Surrogate-model predictions

Q: What does ML-r2SCAN+rVV10 give for the Bi2GeTe4 (0001)/KCuO2 (010) interface?
A: The work of separation is 0.15 J m⁻².

Q: What does ML-r2SCAN+rVV10 give for the CoGe (100)/YZn (100) interface?
A: The work of separation is 3.46 J m⁻².

Q: What does ML-r2SCAN+rVV10 give for Pb (111) bonded to S-terminated 211 MAX-type Ti2SC (0001) (remark: this method has passed no lab check, and failed one on pairs that react)?
A: The work of separation is 0.93 J m⁻².

Task: estimate the ML-r2SCAN+rVV10 result for the Ni3Si (110)/CsAu (110) interface (remark: this method failed a lab check: work of separation).
Answer: work of separation 1.68 J m⁻²

Task: estimate the ML-r2SCAN+rVV10 result for the SrHg (111)/WSi2 (001) interface.
Answer: work of separation 1.9 J m⁻²

Task: estimate the ML-r2SCAN+rVV10 result for the CoAl (110)/CrB4 (001) interface.
Answer: work of separation 4.22 J m⁻²

Task: estimate the ML-r2SCAN+rVV10 result for the SrTl (100)/KO (111) interface (remark: this method failed a lab check: work of separation).
Answer: work of separation 0.49 J m⁻²

Q: What does ML-r2SCAN+rVV10 give for the Hf3Ge2 (100)/Co2Si (100) interface?
A: The work of separation is 5.62 J m⁻².

Task: estimate the ML-r2SCAN+rVV10 result for the K2PdCl6 (100)/PbF4 (001) interface.
Answer: work of separation 0.23 J m⁻²

Task: estimate the ML-r2SCAN+rVV10 result for Re (0001) bonded to C49-type HfSi2 (101) (remark: this method has passed no lab check, and failed one on pairs that react).
Answer: work of separation 3.72 J m⁻²

Task: estimate the ML-r2SCAN+rVV10 result for the Pt2Si (101)/trigonal La2O3 (01-11) interface (remark: this method failed a lab check: work of separation).
Answer: work of separation 1.1 J m⁻²

Task: estimate the ML-r2SCAN+rVV10 result for the Nb3Te (100)/AlP (110) interface (remark: this method failed a lab check: work of separation).
Answer: work of separation 2.13 J m⁻²

Q: What does ML-r2SCAN+rVV10 give for the CaP (10-10)/LaCrO3 (100) interface?
A: The work of separation is 1.64 J m⁻².

Task: estimate the ML-r2SCAN+rVV10 result for the WN (10-10)/Pt2Te3 (0001) interface.
Answer: work of separation 0.51 J m⁻²

Q: What does ML-r2SCAN+rVV10 give for Pm-3m LaCd(110) on R32 Ni3S2(10-11)?
A: The work of separation is 2.15 J m⁻².

Task: estimate the ML-r2SCAN+rVV10 result for P63/mmc CuAlO2(11-20) on Fm-3m K2Te(111).
Answer: work of separation 0.55 J m⁻²

Q: What does ML-r2SCAN+rVV10 give for Fm-3m Ir(100) on P63mc ZnO(11-20) (remark: this method failed a lab check: work of separation)?
A: The work of separation is 2.14 J m⁻².

Q: What does ML-r2SCAN+rVV10 give for the TiSe (10-10)/RuAl2 (111) interface (remark: this method failed a lab check: work of separation)?
A: The work of separation is 1.31 J m⁻².

Task: estimate the ML-r2SCAN+rVV10 result for Cmcm LaRh(111) on Fm-3m LaS(100).
Answer: work of separation 1.26 J m⁻²

Q: What does ML-r2SCAN+rVV10 give for the OsSb2 (010)/KCl (100) interface?
A: The work of separation is 0.24 J m⁻².

Q: What does ML-r2SCAN+rVV10 give for P4/mmm NbIr(110) on P42/mnm IrO2(110)?
A: The work of separation is 4.31 J m⁻².

Task: estimate the ML-r2SCAN+rVV10 result for P-6m2 MoP(10-10) on P4/mcc NbTe4(100).
Answer: work of separation 0.62 J m⁻²

Task: estimate the ML-r2SCAN+rVV10 result for Pb (111) bonded to zabuyelite-type Li2CO3 (001) (remark: this method failed a lab check: a work of adhesion's change between two substrates).
Answer: work of separation 0.31 J m⁻²

Q: What does ML-r2SCAN+rVV10 give for In (101) bonded to Pd-terminated delafossite-type PdCoO2 (0001) (remark: this method has passed no lab check, and failed one on pairs that react)?
A: The work of separation is 3.59 J m⁻².

Q: What does ML-r2SCAN+rVV10 give for P6422 TaSi2(0001) on I41md NbAs(001)?
A: The work of separation is 4.96 J m⁻².

Task: estimate the ML-r2SCAN+rVV10 result for the Sn (110)/CuS (0001) interface.
Answer: work of separation 1.08 J m⁻²

Task: estimate the ML-r2SCAN+rVV10 result for the YNi2 (110)/SmRh (100) interface.
Answer: work of separation 3.95 J m⁻²

Task: estimate the ML-r2SCAN+rVV10 result for I4/mmm HfH2(112) on P-3m1 Co2AlSi2(0001).
Answer: work of separation 2.63 J m⁻²

Q: What does ML-r2SCAN+rVV10 give for Al (001) bonded to rhombohedral trifluoride-type AlF3 (01−12) (remark: this method failed a lab check: a work of adhesion's change between two substrates)?
A: The work of separation is 0.36 J m⁻².

Q: What does ML-r2SCAN+rVV10 give for the SrNbO3 (010)/SrHg (110) interface?
A: The work of separation is 1.15 J m⁻².

Task: estimate the ML-r2SCAN+rVV10 result for the MgB9N (0001)/AgCoO2 (0001) interface.
Answer: work of separation 2.35 J m⁻²

Q: What does ML-r2SCAN+rVV10 give for Pbcn Mo2C(111) on Fm-3m Au(100)?
A: The work of separation is 3.25 J m⁻².